Sc<sub>3</sub>SiC [P4/mbm, No. 127] / ML-r2SCAN / bulk modulus B<sub>0</sub> 113 GPa
interface of β-Al<sub>0.75</sub>In<sub>0.25</sub>GaO<sub>3</sub> with β-AlGaO<sub>3</sub>, strained to β-Al<sub>1.5</sub>In<sub>0.25</sub>Ga<sub>0.25</sub>O<sub>3</sub> (010) / an ML model of a dielectric-dependent hybrid+SOC (remark: this method failed a lab check) / valence band lineup (β-Al<sub>0.75</sub>In<sub>0.25</sub>GaO<sub>3</sub> measured from β-AlGaO<sub>3</sub>) 0.06 eV
La5Ni2Fe [I4/mcm] / ML-r2SCAN / bulk modulus B<sub>0</sub> 41.4 GPa
GaAs0.6875Sb0.3125/AlAs0.875Sb0.125 on InAs(001) / ML-HSE06+SOC (remark: this method failed a lab check) / conduction band lineup (AlAs<sub>0.875</sub>Sb<sub>0.125</sub> measured from GaAs<sub>0.6875</sub>Sb<sub>0.3125</sub>) 0.48 eV
BeP<sub>2</sub> [C2/c, No. 15], Nb replacing P / an ML model of the study of a defect (r²SCAN, against HSE06's band edges) (remark: further charges may be stable) / defect formation energy at mid-gap under the most favorable growth conditions 4.69 eV
H<sub>21</sub>C<sub>13</sub>N<sub>3</sub>O<sub>6</sub> [I4/mmm, No. 139], at 300 K / ML-r2SCAN / isotopically pure κ<sub>ph</sub> 1.94 W m-1 K-1
CdIn<sub>2</sub>SnP<sub>4</sub> [P-42m, No. 111] / ML-r2SCAN / G-modulus 33.2 GPa
WP5 [Cmmm] / ML-r2SCAN / bulk modulus B<sub>0</sub> 125 GPa
Li<sub>3</sub>CaSc<sub>2</sub>In<sub>6</sub>O<sub>20</sub> [R3, No. 146], at 300 K / ML-r²SCAN+U / isotopically pure κ<sub>ph</sub> 2.88 W m-1 K-1
interface of SiGe (Ge content 28.125%) with SiGe (Ge content 31.25%), strained to Si (001) / ML-HSE06+SOC (remark: this method failed a lab check) / conduction band lineup (Si<sub>0.6875</sub>Ge<sub>0.3125</sub> measured from Si<sub>0.71875</sub>Ge<sub>0.28125</sub>) 0.01 eV
Cs<sub>2</sub>NbSBr<sub>5</sub> [I4mm, No. 107], (100) face / an ML model of the study of adsorption in HSE06+D4 (starting from r²SCAN's structures) / ΔE<sub>ads</sub>(CH<sub>3</sub>) at the HSE06-D4 level 1.07 eV
tantalum pentoxide (110) grown on Gd<sub>3</sub>BiO<sub>3</sub>(001) / ML-r²SCAN+rVV10 (remark: this method failed a lab check) / interface separation energy 1.74 J/m²
Al<sub>2</sub>Si<sub>2</sub>O<sub>7</sub> [P2<sub>1</sub>/c, No. 14], (100) face, from the bulk band edges / ML-HSE06 / valence band maximum below the vacuum level 10.11 eV
Sc<sub>2</sub>BiTe [Cmcm, No. 63] / ML-r²SCAN+rVV10 / G-modulus 39.4 GPa
Ca<sub>3</sub>(BO<sub>3</sub>)<sub>2</sub> [R-3c, No. 167], In replacing B / ML-r²SCAN with HSE06 band edges (remark: further charges may be stable) / charge-state transition level (0/+1) referenced to the VBM 1.31 eV
cobalt aluminide (110) bonded to rhombohedral trifluoride-type aluminum fluoride (01−12) / ML-r²SCAN+rVV10 with HSE06 band edges / φ<sub>Bn</sub> 2.27 eV
BaPdSe<sub>2</sub> [Cmcm, No. 63], (130) face / ML-r2SCAN / surface energy per unit area 0.43 J/m²
Hf [P63/mmc], dilute Th solute / ML-r2SCAN / impurity solution energy relative to its pure element 0.70 eV
LaPt3Si2 [C2/m] / ML-r2SCAN / G-modulus 51 GPa
amorphous Ti<sub>14.9</sub>W<sub>6.4</sub>Si<sub>4.9</sub>Nb<sub>4.3</sub>O<sub>69.5</sub> / ML-r²SCAN with HSE06's shift (remark: a learned potential made the glass; this method failed a lab check) / predicted Tauc optical gap 4.11 eV
interface of AlPSb (Sb content 12.5%) with aluminum arsenide, strained to GaAs (110) / ML-HSE06+SOC (remark: this method failed a lab check) / valence band lineup (AlP<sub>0.875</sub>Sb<sub>0.125</sub> measured from AlAs) 0.03 eV
In0.5625Al0.25Ga0.1875As/Al0.75Ga0.25As0.0625Sb0.9375 on GaSb(001) / ML-HSE06+SOC (remark: this method failed a lab check) / valence band lineup (In<sub>0.5625</sub>Al<sub>0.25</sub>Ga<sub>0.1875</sub>As measured from Al<sub>0.75</sub>Ga<sub>0.25</sub>As<sub>0.0625</sub>Sb<sub>0.9375</sub>) -0.24 eV
scandium aluminate (110) with a niobium-tin(111) overlayer / ML-r²SCAN+rVV10 with HSE06 band edges (remark: this method failed a lab check) / φ<sub>Bn</sub> 2.24 eV
CuMnS2 [P-4m2] / ML-r²SCAN+D4 / predicted bandgap energy 0.00 eV
Zr<sub>2</sub>Ti<sub>3</sub>Si<sub>5</sub>O<sub>15</sub> [P2<sub>1</sub>, No. 4] / ML-r²SCAN+U / G-modulus 65 GPa
Ti<sub>2</sub>AlC on c-BN(001) / ML-r²SCAN with HSE06 band edges (remark: this method failed a lab check) / φ<sub>Bn</sub> 2.40 eV
CuVO(AsO<sub>4</sub>) [C2/c, No. 15] / ML-r2SCAN / ω<sub>p</sub> 0.83 eV
CaY<sub>3</sub>Pd<sub>12</sub> [P4/mmm, No. 123] / ML-r2SCAN / ω<sub>p</sub> 4.14 eV
TaI<sub>2</sub> [P-3m1, No. 164], at 300 K / ML-r²SCAN+U+rVV10 / isotopically pure κ<sub>ph</sub> 5.5 W m-1 K-1
Zr<sub>3</sub>Cu<sub>4</sub>Si<sub>2</sub> on silicon(110), with Ge segregation / ML-r2SCAN / areal energy density of the interface 0.65 J/m²
Y<sub>2</sub>FeCu<sub>2</sub> [P4/mbm, No. 127] / ML-PBEsol / bulk resistivity at room temperature 79 uOhm cm
YNb<sub>2</sub>SiAu<sub>8</sub> [I4/mmm, No. 139] / ML-r2SCAN / G-modulus 40.0 GPa